Estimated by a model fitted to DFT

ML-predicted r²SCAN+rVV10 run on R-3c Ti2O3(0001) on Pm-3m TbZn(111) finished: work of separation W_sep = 3.3 J m-2
ML-predicted r²SCAN+rVV10 run on cubic rhodium(111)/tetragonal pentavanadium trisilicide (110) junction finished: work of separation W_sep = 6 J m-2
ML-predicted r²SCAN+rVV10 run on orthorhombic Cu3Sn(021)/tungsten(100) (Im-3m) junction finished: work of separation W_sep = 3.8 J m-2
ML-predicted r²SCAN+rVV10 run on tetragonal dititanium nitride (111)/orthorhombic potassium aurate (011) junction (remark: this method failed a lab check: work of separation) finished: work of separation W_sep = 5.2 J m-2
ML-predicted r²SCAN+rVV10 run on cubic platinum(100)/cubic HfIr3(111) junction finished: work of separation W_sep = 5 J m-2
ML-predicted r²SCAN+rVV10 run on hexagonal hafnium(0001)/rhombohedral Ca2AsI(10-14) junction (remark: this method failed a lab check: work of separation) finished: work of separation W_sep = 1.2 J m-2
ML-predicted r²SCAN+rVV10 run on rhombohedral lanthanum aluminate (01-12)/monoclinic Bi2In4S9(001) junction finished: work of separation W_sep = 0.9 J m-2
ML-predicted r²SCAN+rVV10 run on cubic iridium(111)/tetragonal Nb4N5(001) junction finished: work of separation W_sep = 3 J m-2
ML-predicted r²SCAN+rVV10 run on cubic TiRe(110)/rhombohedral In6WO12(12-3-1) junction (remark: this method failed a lab check: work of separation) finished: work of separation W_sep = 3.3 J m-2
ML-predicted r²SCAN+rVV10 run on cubic Nb3Pt(110)/hexagonal Ti2AlN(0001) junction finished: work of separation W_sep = 4.9 J m-2
ML-predicted r²SCAN+rVV10 run on cubic nickel(111)/tetragonal Hf3Ge2(111) junction finished: work of separation W_sep = 3.8 J m-2
ML-predicted r²SCAN+rVV10 run on orthorhombic hafnium monosilicide (110)/tetragonal CaZnF4(001) junction (remark: this method failed a lab check: work of separation) finished: work of separation W_sep = 1.3 J m-2
ML-predicted r²SCAN+rVV10 run on Pm-3m Ba3SnO(110) on Pnma YF3(010) (remark: this method failed a lab check: work of separation) finished: work of separation W_sep = 0.4 J m-2
ML-predicted r²SCAN+rVV10 run on cubic calcium fluoride (110)/orthorhombic Sr2PdO3(001) junction finished: work of separation W_sep = 1.4 J m-2
ML-predicted r²SCAN+rVV10 run on orthorhombic magnesium germanium nitride (010)/tetragonal zinc thiogallate (100) junction finished: work of separation W_sep = 0.9 J m-2
ML-predicted r²SCAN+rVV10 run on hexagonal niobium nitride (10-11)/tetragonal copper dialuminide (101) junction finished: work of separation W_sep = 3 J m-2